Surrogate-model predictions

1. Si in Fd-3m, vacancy-mediated As_Si (V_Si partner) with charge +1, diamond-cubic: ML-r2SCAN migration barrier 1.13 eV
2. SiC, Zr substituting Si and migrating via a Si vacancy, q = +4, 4H: ML-r2SCAN long-range migration barrier 4.29 eV
3. diamond, 0 state of interstitially diffusing Be: estimated r2SCAN migration energy 1.61 eV
4. BN, interstitial Be atoms in the +2 charge state, zinc-blende: estimated r2SCAN kinetic barrier to long-range diffusion 1.62 eV